At the ML-r²SCAN with HSE06 band edges level, Li on Cd's site in CdBAsS (R3m) (in the growth that favours it most) (remark: further charges may be stable) shows a formation energy ΔEf with the Fermi level at the center of the bandgap of 0.04 eV. According to ML-r²SCAN with HSE06 band edges, Mn on the Si site (MnSi) in monoclinic BaSc2Si3O10 (P21/m, No. 11) (in the growth that favours it most) (remark: further charges may be stable) has a formation energy ΔEf with the Fermi level at the center of the bandgap of 0.91 eV. According to ML-r²SCAN+rVV10 with HSE06 band edges, a Hg-on-Mg antisite (HgMg) in tetragonal MgHgGe2Sb4 (I-4, No. 82) (in the growth that favours it most) (remark: further charges may be stable) has a formation energy ΔEf with the Fermi level at the center of the bandgap of 0.04 eV. According to an ML model of the study of a defect (r²SCAN+rVV10, against HSE06's band edges), Si on the B site (SiB) in hexagonal BN (boron nitride) (P63/mmc, No. 194) (remark: further charges may be stable) has a defect formation enthalpy at mid-gap EF under the growth conditions most favourable to the defect of 2.97 eV. At the ML-r²SCAN with HSE06 band edges level, interstitial H (H_{i}) in orthorhombic CdZn4Te4S (Imm2, No. 44) (in the growth that favours it most) (remark: further charges may be stable) shows a formation energy ΔEf with the Fermi level at the center of the bandgap of 1.96 eV. At the ML-r²SCAN+rVV10 with HSE06 band edges level, a Te-on-Se antisite (TeSe) in monoclinic Sr3TeSe2 (Cc, No. 9) (in the growth that favours it most) (remark: further charges may be stable) shows a formation energy ΔEf with the Fermi level at the center of the bandgap of 0.09 eV. According to ML-r²SCAN with HSE06 band edges, N on the O site (NO) in monoclinic C14H10CdO6 (P2/c, No. 13) (in the growth that favours it most) (remark: further charges may be stable) has a formation energy ΔEf with the Fermi level at the center of the bandgap of 2.31 eV. At the ML-r²SCAN with HSE06 band edges level, substitutional Pt (PtSi) in orthorhombic Si (silicon) (Cmcm, No. 63) (in the growth that favours it most) (remark: further charges may be stable) shows a formation energy ΔEf with the Fermi level at the center of the bandgap of 1.72 eV. According to an ML model of the study of a defect (r²SCAN, against HSE06's band edges), interstitial F (F_{i}) in orthorhombic Mg2TaBO6 (Pnma, No. 62) (remark: further charges may be stable) has a defect formation enthalpy at mid-gap EF under the growth conditions most favourable to the defect of 3.01 eV. According to ML-r²SCAN with HSE06 band edges, a missing Sb atom (VSb) in hexagonal K2Zn2SbAs (P-6m2, No. 187) (in the growth that favours it most) (remark: further charges may be stable) has a formation energy ΔEf with the Fermi level at the center of the bandgap of 1.58 eV. At the ML-r²SCAN+rVV10 with HSE06 band edges level, Al on the Ti site (AlTi) in monoclinic TiSnO3 (P21/m, No. 11) (in the growth that favours it most) (remark: further charges may be stable) shows a formation energy ΔEf with the Fermi level at the center of the bandgap of 0.15 eV. At the ML-r²SCAN with HSE06 band edges level, Br on the O site (Br_{O}) in rhombohedral Ba3V2O8 (barium orthovanadate) (R-3m, No. 166) (in the growth that favours it most) (remark: further charges may be stable) shows a formation energy ΔEf with the Fermi level at the center of the bandgap of 1.55 eV. At the ML-r²SCAN with HSE06 band edges level, Sc on Sn's site in SnTa2O6 (C2/c) (in the growth that favours it most) (remark: further charges may be stable) shows a formation energy ΔEf with the Fermi level at the center of the bandgap of 1.33 eV. At the ML-r²SCAN with HSE06 band edges level, an Y-on-Sr antisite (YSr) in monoclinic Sr6Y2Ga4O15 (C2, No. 5) (in the growth that favours it most) (remark: further charges may be stable) shows a formation energy ΔEf with the Fermi level at the center of the bandgap of -0.44 eV. At the ML-r²SCAN with HSE06 band edges level, Ga on the O site (GaO) in monoclinic LuTaO4 (lutetium tantalate) (C2/c, No. 15) (in the growth that favours it most) (remark: further charges may be stable) shows a formation energy ΔEf with the Fermi level at the center of the bandgap of 3.10 eV. According to ML-r²SCAN+rVV10 with HSE06 band edges, a Rb-on-Cd antisite (RbCd) in hexagonal RbCdBr3 (rubidium cadmium bromide) (P63/mmc, No. 194) (in the growth that favours it most) (remark: further charges may be stable) has a formation energy ΔEf with the Fermi level at the center of the bandgap of 1.42 eV. According to an ML model of the study of a defect (r²SCAN+rVV10, against HSE06's band edges), O vacancy in Ti2WO7 (P21/m) (remark: further charges may be stable) has a defect formation enthalpy at mid-gap EF under the growth conditions most favourable to the defect of -1.37 eV. According to ML-r²SCAN with HSE06 band edges, Sc on the Sr site (ScSr) in orthorhombic SrGa4O7 (Pmn21, No. 31) (in the growth that favours it most) (remark: further charges may be stable) has a formation energy ΔEf with the Fermi level at the center of the bandgap of 0.83 eV. According to ML-r²SCAN+rVV10 with HSE06 band edges, Li on the Mg site (LiMg) in tetragonal MgHgCd2S4 (I-42m, No. 121) (in the growth that favours it most) (remark: further charges may be stable) has a formation energy ΔEf with the Fermi level at the center of the bandgap of 0.37 eV. At the ML-r²SCAN with HSE06 band edges level, interstitial H (H_{i}) in triclinic RuP4 (ruthenium tetraphosphide) (P-1, No. 2) (in the growth that favours it most) (remark: further charges may be stable) shows a formation energy ΔEf with the Fermi level at the center of the bandgap of 1.62 eV. At the ML-r²SCAN with HSE06 band edges level, C on Ge's site in BeGeP2 (I-42d) (in the growth that favours it most) (remark: further charges may be stable) shows a formation energy ΔEf with the Fermi level at the center of the bandgap of 2.10 eV. At the ML-r²SCAN with HSE06 band edges level, a missing Si atom (VSi) in tetragonal MgSiN2 (magnesium silicon nitride) (I-42d, No. 122) (in the growth that favours it most) (remark: further charges may be stable) shows a formation energy ΔEf with the Fermi level at the center of the bandgap of 8.01 eV. According to ML-r²SCAN+rVV10 with HSE06 band edges, Au on the Zn site (AuZn) in cubic ordered ZnTe0.25Se0.75 (P-43m, No. 215) (in the growth that favours it most) (remark: further charges may be stable) has a formation energy ΔEf with the Fermi level at the center of the bandgap of 0.94 eV. At the ML-r²SCAN with HSE06 band edges level, Mg on the Cu site (Mg_{Cu}) in orthorhombic RbCu2VS4 (Ama2, No. 40) (in the growth that favours it most) (remark: further charges may be stable) shows a formation energy ΔEf with the Fermi level at the center of the bandgap of 1.07 eV.